- BaCaCuO3 (C2/m, no. 12), neutral O vacancy, O-rich: ML-r2SCAN formation energy 2.61 eV
- HgK2Te(10-14) slab (R-3m, no. 166): ML-r2SCAN+rVV10 surface energy 0.26 J/m²